README: all listed values are machine-learned estimates of what the stated method would give and should not be cited as calculations or measurements. Some random noise has been added.

This section concerns a complex of a single W atom replacing In and interstitial Ru at nearest-neighbour separation in In2O3 (Ia-3), whose binding energy (neutral pair relative to its separate neutral parts, positive if bound) in estimated HSE06 is about -0.1 eV.
Within estimated HSE06, the neutral complex binding energy for a complex of one H atom in place of a host O atom and substitutional Mo on the Hf site at nearest-neighbour separation in HfSiO4 comes to about 0.73 eV.
For the binding energy (cost of moving the two defects far apart, all species neutral) for an interstitial Zn atom immediately neighbouring vanadium on the Y sublattice in bixbyite Y2O3, the estimated HSE06 value is 1.5 eV.
The estimated HSE06 number for the pair stabilization energy (energy saved by combining two neutral defects into a neutral complex) of the first-neighbour pair formed by interstitial Cr and an interstitial B atom in ZrSiO4 is 1.0 eV.
For reference, the estimated HSE06 neutral binding energy (referenced to the two isolated neutral defects, positive if pairing is favoured) for monolayer MoSe2 in which a single Se vacancy has captured the Ta adatom is 2.6 eV.
With estimated HSE06, the pairwise binding energy for a pair of adjacent defects in cuprite Cu2O comprising vanadium substituting for Cu and a single C atom replacing Cu (remark: all defects neutral) is 2.8 eV.
In the estimated HSE06 description of a single Ga vacancy adjacent to one Sb atom in place of a host As atom in In0.5Ga0.5As, with In and Ga in alternate (001) planes (the real alloy is mostly random), the neutral complex binding energy is 0.2 eV.
The entry for the Zn_i defect directly beside one Al atom in place of a host Si atom in Si2N2O (Cmc21) records the estimated HSE06 binding energy (cost of moving the two defects far apart, all species neutral) as 5.52 eV.
Method: estimated HSE06; property: pair binding energy (energy of the isolated neutral defects minus that of the neutral pair); structure: the 1NN complex of W substituting for Ca with Bi on the F sublattice in CaF2 (Fm-3m); value: 6.5 eV.
Using estimated HSE06, we find that the neutral-state binding energy for the B_i defect and W at a site normally held by B in adjacent positions in the cubic BN lattice is 0.02 eV.
Modelling the Fe_i defect and one La atom in place of a host Ce atom on neighbouring sites in fluorite CeO2 with estimated HSE06, one finds that the neutral-pair binding energy (positive when the pair is more stable than its separate neutral parts) is about 1.0 eV.
The table lists the estimated HSE06 neutral binding energy (referenced to the two isolated neutral defects, positive if pairing is favoured) for a single H atom replacing N as a nearest neighbour of one Ga atom in place of a host B atom in bulk hexagonal BN as 4.5 eV.
Turning to a pair of adjacent defects in monoclinic ZrO2 comprising the Zr monovacancy and the Be_Zr substitutional defect, the estimated HSE06 binding energy (drop in energy from two distant neutral defects to one neutral pair) amounts to -0.3 eV.
What does estimated HSE06 give for the neutral binding energy (referenced to the two isolated neutral defects, positive if pairing is favoured) of an extra Al atom between lattice sites and interstitial Ni side by side in zinc-blende ZnTe? about 1.6 eV.
For reference, the estimated HSE06 binding energy (drop in energy from two distant neutral defects to one neutral pair) for the 1NN complex of a single C interstitial with Sb substituting for O in zircon, ZrSiO4 is 1.7 eV.
Evaluating the binding energy (drop in energy from two distant neutral defects to one neutral pair) for the 1NN complex of Hf on the Al sublattice with one Ni atom in place of a host Al atom in AlAs with estimated HSE06 gives 1.10 eV.
